{"compound": "Rb2PoI6", "space_group": "Fm-3m", "system": "(111) surface", "method": "ML-r²SCAN+rVV10", "estimated E_g,surf [eV]": 1.64}
{"compound": "rhombohedral PrAlO₃(01-12) on top of tetragonal SnO₂(100)", "method": "ML-r²SCAN+rVV10", "interface dipole potential [eV]": -2.88}
{"compound": "FePd5O12", "space_group": "C2/m", "system": "at 300 K", "method": "ML-r²SCAN+U+rVV10", "lattice thermal conductivity κ_L for 100 nm grains [W/m·K]": 31.6}
{"compound": "Be₂H₆Mg", "space_group": "C2/c, No. 15", "method": "ML-r²SCAN with spin–orbit coupling", "spin-splitting parameter α of the valence band [eV Å]": 0.0000}
{"compound": "AlBHfO₆Sr", "space_group": "P2₁, No. 4", "method": "ML-r²SCANh, of the electrons alone, at long wavelengths", "optical birefringence": 0.037}
{"compound": "K₃NSn₄", "space_group": "Pmmn, No. 59", "method": "ML-r²SCAN with spin–orbit coupling", "conduction-electron spin splitting [meV]": 0.0}
{"compound": "N₆Sr₅Ti₂", "space_group": "P-1, No. 2", "method": "ML-r2SCAN", "non-SOC r2SCAN band gap [eV]": 2.07}
{"compound": "Dy₃InSe₆", "space_group": "Pnnm, No. 58", "method": "ML-r2SCAN", "energy separation ΔE to the next valence band [eV]": 0.003}
{"compound": "CuMgNiO₄", "space_group": "Imma, No. 74", "method": "ML-r2SCAN", "mean-field estimate of the ordering temperature [K]": 188}
{"compound": "YRh6Ge4", "space_group": "P-6m2", "method": "ML-r2SCAN", "square root of the mean-square Fermi velocity [×10⁵ m/s]": 4.05}
{"compound": "monoclinic TiO(201) on top of orthorhombic LaInO₃(001)", "method": "ML-r²SCAN+rVV10", "interface dipole potential [eV]": 0.09}
{"compound": "AlCl₂F", "space_group": "Immm, No. 71", "system": "300 K", "method": "ML-r2SCAN", "median speed of heat-carrying phonons [km s⁻¹]": 4.13}
{"compound": "IrMoTiZr", "space_group": "F-43m, No. 216", "method": "ML-r2SCAN", "mean sound speed [km s⁻¹]": 3.05}
{"compound": "RaSn2Te3", "space_group": "P-3m1", "method": "ML-r²SCAN+rVV10", "frequency of the highest phonon mode [1/cm]": 142}
{"compound": "Ho2Co(SO4)2(PtO3)2", "space_group": "P-1", "system": "at 300 K", "method": "ML-r²SCAN+U", "thermal diffusivity of the lattice [mm²/s]": 1.17}
{"compound": "LaPd₂Sb₃", "space_group": "Pmc2₁, No. 26", "method": "ML-r2SCAN", "smallest principal value of unscreened ħω_p [eV]": 1.97}